YGdO3 (001) (#62) (from the bulk band edges) was studied in ML-HSE06, where its ionization potential equals 6.15 eV.
A Sr vacancy defect in Sr6Sc2Al4O15 (#5) was studied in ML-DD-RSH-CAM (remark: further charges may be stable), where its (0/1−) charge transition level above the VBM equals 1.86 eV.
potassium hexafluoromanganate (111) (#225) (from the bulk band edges) was studied in ML-r2SCAN+U, where its ionization potential equals 8.36 eV.
Within ML-r2SCAN with HSE06 band edges, Nb6C5/c-BN(110) (remark: this method failed a lab check) is found to have a Φ_Bn of 3.04 eV.
TlTc(SO4)2 (R-3) was studied in ML-HSE06, where its predicted E_gap equals 2.31 eV.
Within ML-r2SCAN and r2SCAN+rVV10, Ca3Se2S (Immm) is found to have a static ε_r of 10.9.
Within ML-r2SCAN+rVV10, PtOsS4 (2L) (remark: this method failed a lab check) is found to have an interlayer separation energy of 0.407 J/m^2.
the In0.6875Ga0.3125As0.0625P0.75Sb0.1875/In0.5Al0.5As0.5Sb0.5 heterojunction on InP(001) was studied in ML-HSE06+SOC (remark: this method failed a lab check), where its valence band lineup (In0.6875Ga0.3125As0.0625P0.75Sb0.1875 measured from In0.5Al0.5As0.5Sb0.5) equals -0.36 eV.
Within ML-r2SCAN with HSE06 band edges, Er on Ho's site in HoTaO4 (C2/c) (in the growth that favours it most) (remark: further charges may be stable) is found to have a formation energy ΔE_f with the Fermi level at the center of the bandgap of -0.02 eV.
SrNiIrP2 (#119) was studied in ML-r²SCAN, where its predicted E_gap equals 0.00 eV.
Within an ML model of a dielectric-dependent hybrid+SOC, KNbO3/SrZrO3 on SrTiO3(001) (remark: this method failed a lab check) is found to have a conduction band lineup (SrZrO3 measured from KNbO3) of 2.61 eV.
PbF4 (2L) was studied in ML-r2SCAN+rVV10 (remark: this method failed a lab check), where its interlayer separation energy equals 0.437 J/m^2.
Within ML-PBEsol, the (101) surface of ZnNi2RuPt9 (I-42m) is found to have an electron work function of 5.20 eV.
Within ML-HSE06+SOC, the In0.75Ga0.25As0.5625P0.4375/Si0.03125Ge0.96875 heterojunction on GaAs(001) (remark: this method failed a lab check) is found to have a conduction band lineup (Si0.03125Ge0.96875 measured from In0.75Ga0.25As0.5625P0.4375) of 0.27 eV.
RbK2OBr (#123) was studied in ML-HSE06, where its high-frequency dielectric constant equals 2.65.
Within an ML model of the study of adsorption in HSE06+D4 (starting from r2SCAN's structures), ZrPdTi (001) (#62) is found to have a ΔE_ads(OH) at the HSE06-D4 level of -2.54 eV.
Within ML-r2SCAN+rVV10, VIrTe4 (2L) (remark: this method failed a lab check) is found to have an interlayer separation energy of 0.413 J/m^2.
Within ML-DD-RSH-CAM with spin-orbit coupling, Al2Ga4O9 (#165) is found to have a predicted E_gap of 7.15 eV.
Within an ML model of the study of a defect (r2SCAN+rVV10, against HSE06's band edges, with one trapped carrier's self-interaction removed), Te-site Bi in CdZn4Te5 (#156) (remark: further charges may be stable) is found to have a defect formation energy at mid-gap under the most favorable growth conditions of 0.73 eV.
Within ML-r²SCAN, amorphous Zr0.64La0.36O0.693N0.751 (remark: a learned potential made the glass) is found to have a static relative permittivity ε_r of 28.4.
V4Mo2O13 (#1) was studied in ML-r2SCAN+U (remark: without LO-TO splitting), where its highest-frequency Γ mode without LO–TO splitting equals 945 cm^-1.
Within ML-r2SCAN with HSE06's shift, amorphous Ge56Se26Te18 (remark: a learned potential made the glass; this method failed a lab check) is found to have a predicted Tauc band gap of 0.47 eV.
Within ML-r²SCAN, BaNa2Te2 (#141) is found to have a high-frequency dielectric constant of 4.55.
Within ML-r²SCAN, NaBiBaF6 (#143) is found to have an effective mass of electrons of 1.75 m0.